Surrogate-model predictions

[ML-predicted r2SCAN+rVV10] rhombohedral Y2C(0001)/cubic NbC(100) junction: work per unit area to separate the interface into two free surfaces = 2.68 J m⁻²
[ML-predicted r2SCAN+rVV10] interface between Ir(001) and fluorite-type NiSi2(110) (remark: this method has passed no lab check, and failed one on pairs that react): reversible work per unit area to separate the interface into two free surfaces = 4.86 J m⁻²
[ML-predicted r2SCAN+rVV10] P-3m1 MgI2(0001) on I4/mmm SrO2(001): work per unit area to separate the interface into two free surfaces = 0.25 J m⁻²
[ML-predicted r2SCAN+rVV10] Pnma LaRhO3(001) on R-3m RbLaO2(10-14): work per unit area to separate the interface into two free surfaces = 0.97 J m⁻²
[ML-predicted r2SCAN+rVV10] monoclinic ZrTe3(001)/perovskite Ti3AlC(100) junction: work per unit area to separate the interface into two free surfaces = 1.58 J m⁻²
[ML-predicted r2SCAN+rVV10] Fm-3m Ag(111) on P63/mmc Ta2GaC(0001): work per unit area to separate the interface into two free surfaces = 3.3 J m⁻²
[ML-predicted r2SCAN+rVV10] cubic LaPd3(111)/rhombohedral Ni3Se2(10-11) junction: work per unit area to separate the interface into two free surfaces = 1.64 J m⁻²
[ML-predicted r2SCAN+rVV10] Cmcm FeAl6(001) on Fm-3m InTe(111): work per unit area to separate the interface into two free surfaces = 1.31 J m⁻²